Rough figures, taken from calculations and perturbed at random.

The short answer is that the approximate r2SCAN peak energy of the highest guest-atom jump for C migration by the vacancy mechanism in AlN (P63mc, wurtzite, on N's site, paired with a vacancy of N, charge 0) is about 4.54 eV.
Q: What is the approximate dielectric-dependent hybrid with spin–orbit coupling valence-band offset (first layer minus the second layer) for the KTaO3/LaY0.75Al0.25O3 heterojunction, coherently strained to (001)-oriented PrScO3? A: about 0.07 eV.
At the approximate HSE06 level, the complex binding energy (positive means attraction) for neutral defects for C on O's site next to Hf on Si's site in alpha-quartz SiO2 (P3221) is -0.33 eV.
The approximate HSE06 result for the relative solute energy in bulk Si0.75Ge0.25 (solute in bulk Si taken as zero) of Te in place of Ge or Si at the interface of Si0.75Ge0.25 on Si(001) (1.69×10¹⁴ per cm²) (remark: the alloy is an ordered stand-in) is about -0.10 eV.
